formula, functional, remark, electron barrier from the first layer into the second [eV]
"InAsP (P fraction 0.375)–GaSb heterointerface, pseudomorphic on GaSb(001)", ML-HSE06 + spin-orbit coupling, this method failed a lab check, 0.71
"In0.5Al0.5As0.5Sb0.5–AlGaSb (Al fraction 0.25) heterointerface, pseudomorphic on GaSb(001)", ML-HSE06 + spin-orbit coupling, this method failed a lab check, 0.24